Cu(001) on MgSiN2(100) (β-NaFeO2 structure); ML-r2SCAN+rVV10 with HSE06 band edges; n-type Schottky barrier 3.26 eV
In(101) on top of ZnTiO₃(0001); ML-r2SCAN+rVV10 with HSE06 band edges; n-type Schottky barrier 1.57 eV
Ag(111) on top of Y₂O₃(110); ML-r2SCAN+rVV10 with HSE06 band edges; n-type Schottky barrier 2.78 eV
Tl(0001) on ThO2(110) (fluorite structure); ML-r2SCAN+rVV10 with HSE06 band edges; n-type Schottky barrier 2.95 eV
Co(0001) on PbF2(110) (fluorite structure); ML-r2SCAN+rVV10 with HSE06 band edges; n-type Schottky barrier 2.31 eV
Pt(001) on top of YOF(0001); ML-r2SCAN+rVV10 with HSE06 band edges; n-type Schottky barrier 4.26 eV
Tl(0001) on top of Zr-ended SrZrO₃(010); ML-r2SCAN+rVV10 with HSE06 band edges; n-type Schottky barrier 1.75 eV
W(110) on YVO4(110) (zircon structure); ML-r2SCAN+rVV10 with HSE06 band edges; n-type Schottky barrier 0.38 eV
Ni(111) on top of SnO₂(101); ML-r2SCAN+rVV10 with HSE06 band edges; n-type Schottky barrier 0.05 eV
Mo(110) on top of LaScO₃(010); ML-r2SCAN+rVV10 with HSE06 band edges; n-type Schottky barrier 2.29 eV
Mo(110) on top of LiGaO₂(010); ML-r2SCAN+rVV10 with HSE06 band edges; n-type Schottky barrier 1.04 eV
Os(0001) on top of BeO(11−20); ML-r2SCAN+rVV10 with HSE06 band edges; n-type Schottky barrier 5.44 eV
Cu₃Au(111) on top of tetragonal zirconia-type ZrO₂(001); ML-r2SCAN+rVV10 with HSE06 band edges; n-type Schottky barrier 1.23 eV
Zn(0001) on top of SrO-ended SrTiO₃(001); ML-r2SCAN+rVV10 with HSE06 band edges; n-type Schottky barrier 0.80 eV
Ru(0001) on top of Ta₃N₅(011); ML-r2SCAN+rVV10 with HSE06 band edges; n-type Schottky barrier 0.35 eV
Sb(0001) on Si-ended La2SiO5(010) (X1 oxyorthosilicate structure); ML-r2SCAN+rVV10 with HSE06 band edges; n-type Schottky barrier 2.84 eV
CuZn(110) on top of WO₃(−101); ML-r2SCAN+rVV10 with HSE06 band edges; n-type Schottky barrier 0.02 eV
W(110) on top of polar orthorhombic hafnia-type ZrO₂(110); ML-r2SCAN+rVV10 with HSE06 band edges; n-type Schottky barrier 1.67 eV
Nb(110) on top of Ti-ended CaTiO₃(010); ML-r2SCAN+rVV10 with HSE06 band edges; n-type Schottky barrier 0.25 eV
Re(0001) on top of PbWO₄(001); ML-r2SCAN+rVV10 with HSE06 band edges; n-type Schottky barrier 1.53 eV
Ba(110) on top of LiCl(001); ML-r2SCAN+rVV10 with HSE06 band edges; n-type Schottky barrier 1.78 eV
Cu(111) on top of PbF₂(110); ML-r2SCAN+rVV10 with HSE06 band edges; n-type Schottky barrier 2.46 eV
Ag(001) on NaTaO3(001) (orthorhombic perovskite structure); ML-r2SCAN+rVV10 with HSE06 band edges; n-type Schottky barrier 0.21 eV
Pd(001) on top of zinc blende-type SiC(110); ML-r2SCAN+rVV10 with HSE06 band edges; n-type Schottky barrier 0.94 eV
Ag(001) on top of rutile-type SiO₂(100); ML-r2SCAN+rVV10 with HSE06 band edges; n-type Schottky barrier 1.89 eV
TiN(001) on top of Nb₂O₅(111); ML-r2SCAN+rVV10 with HSE06 band edges; n-type Schottky barrier 0.40 eV
CoAl(110) on top of BaWO₄(101); ML-r2SCAN+rVV10 with HSE06 band edges; n-type Schottky barrier 2.32 eV
Os(0001) on top of LiTaO₃(11−20); ML-r2SCAN+rVV10 with HSE06 band edges; n-type Schottky barrier 1.81 eV
Fe(110) on LaScO3(001) (orthorhombic perovskite structure); ML-r2SCAN+rVV10 with HSE06 band edges; n-type Schottky barrier 1.89 eV
Cu₃Au(111) on top of KBr(001); ML-r2SCAN+rVV10 with HSE06 band edges; n-type Schottky barrier 2.59 eV
Re(0001) on top of Mg₂SiO₄(100); ML-r2SCAN+rVV10 with HSE06 band edges; n-type Schottky barrier 3.25 eV
Rh(111) on top of MgAl₂O₄(001); ML-r2SCAN+rVV10 with HSE06 band edges; n-type Schottky barrier 3.63 eV